Estimated by a model fitted to DFT

According to ML-r2SCAN+rVV10, a LaRu₂(100) [Fd3̄m]/MgAs₄(101) [P4₁2₁2] junction (remark: this method failed a lab check: work of separation) has an ideal work of separation (W_sep) of 2.61 J/m².

At the ML-r2SCAN+rVV10 level, a NaI(100) [Fm3̄m]/Bi₂Te₃(0001) [R3̄m] junction shows an ideal work of separation (W_sep) of 0.19 J/m².

According to ML-r2SCAN+rVV10, a K₂PtS₂(011) [Immm]/ZnGeN₂(010) [Pna2₁] junction has an ideal work of separation (W_sep) of 0.56 J/m².

According to ML-r2SCAN+rVV10, Pm-3m ZrIr3(100) on P-43m Cu3VSe4(100) (remark: this method failed a lab check: work of separation) has an ideal work of separation (W_sep) of 2.21 J/m².

At the ML-r2SCAN+rVV10 level, a P(010) [Cmce]/ZnS(110) [F4̄3m] junction shows an ideal work of separation (W_sep) of 0.24 J/m².

At the ML-r2SCAN+rVV10 level, an YRh₂(111) [Fd3̄m]/NbB₂(0001) [P6/mmm] junction shows an ideal work of separation (W_sep) of 4.88 J/m².

At the ML-r2SCAN+rVV10 level, Fm-3m Th(100) on Cm AlGa3N4(010) [wurtzite (11-20)] (remark: this method failed a lab check: work of separation) shows an ideal work of separation (W_sep) of 2.46 J/m².

At the ML-r2SCAN+rVV10 level, a Pd₃S(110) [Cmcm]/SnS₂(0001) [P3̄m1] junction (remark: this method failed a lab check: work of separation) shows an ideal work of separation (W_sep) of 1.08 J/m².

At the ML-r2SCAN+rVV10 level, a Fe₃Al(110) [Fm3̄m]/BaO(100) [Fm3̄m] junction (remark: this method failed a lab check: work of separation) shows an ideal work of separation (W_sep) of 1.32 J/m².

According to ML-r2SCAN+rVV10, a ScGe₂(021) [Cmcm]/CuTe(001) [Pmmn] junction has an ideal work of separation (W_sep) of 0.4 J/m².

According to ML-r2SCAN+rVV10, an AuZn(111) [Pm3̄m]/BaO(100) [Fm3̄m] junction (remark: this method failed a lab check: work of separation) has an ideal work of separation (W_sep) of 1.13 J/m².

At the ML-r2SCAN+rVV10 level, an YSe(100) [Fm3̄m]/ThRh₃(100) [Pm3̄m] junction shows an ideal work of separation (W_sep) of 3.13 J/m².

At the ML-r2SCAN+rVV10 level, Cd(0001) on top of Zr-terminated CaZrO₃(010) (remark: this method failed a lab check: a work of adhesion's change between two substrates) shows a separation work of 0.68 J/m².

According to ML-r2SCAN+rVV10, a TiB(001) [Pnma]/Rh₂S₃(100) [Pbcn] junction (remark: this method failed a lab check: work of separation) has an ideal work of separation (W_sep) of 3.63 J/m².

According to ML-r2SCAN+rVV10, a Cu(110) [Fm3̄m]/Bi₂Ru₂O₇(110) [Fd3̄m] junction has an ideal work of separation (W_sep) of 2.19 J/m².

At the ML-r2SCAN+rVV10 level, a LaPb₃(100) [Pm3̄m]/Cu(110) [Fm3̄m] junction shows an ideal work of separation (W_sep) of 2.33 J/m².

According to ML-r2SCAN+rVV10, Pt3Sn(111) on Mg-ended MgB2(0001) (aluminium diboride structure) (remark: this method has passed no lab check, and failed one on pairs that react) has a separation work of 3.44 J/m².

At the ML-r2SCAN+rVV10 level, I4/mmm Gd2BiO2(001) on P-43m Cu3VS4(100) (remark: this method failed a lab check: work of separation) shows an ideal work of separation (W_sep) of 2.63 J/m².

At the ML-r2SCAN+rVV10 level, a HfSiS(001) [P4/nmm]/NdTe(100) [Fm3̄m] junction shows an ideal work of separation (W_sep) of 0.72 J/m².

At the ML-r2SCAN+rVV10 level, an Os(0001) [P6₃/mmc]/NbAs(001) [I4₁md] junction shows an ideal work of separation (W_sep) of 5.47 J/m².

According to ML-r2SCAN+rVV10, a Zr₅Si₃(101̄1) [P6₃/mcm]/CuAu₃(110) [Pm3̄m] junction has an ideal work of separation (W_sep) of 3.6 J/m².

At the ML-r2SCAN+rVV10 level, an YRh₂(111) [Fd3̄m]/CoB(001) [Pnma] junction shows an ideal work of separation (W_sep) of 4.21 J/m².

According to ML-r2SCAN+rVV10, P6/mmm ScB2(0001) on Pn-3m Cu2O(111) (remark: this method failed a lab check: work of separation) has an ideal work of separation (W_sep) of 4.9 J/m².

According to ML-r2SCAN+rVV10, CuZn(110) on B-ended ZrB2(0001) (aluminium diboride structure) (remark: this method has passed no lab check, and failed one on pairs that react) has a separation work of 3.66 J/m².